Calculated results with some random noise added

With approximate HSE06, we obtain for the Sn_Hf-Li_i complex in monoclinic HfO2 a complex binding energy with E_F at mid-gap of 0.27 eV.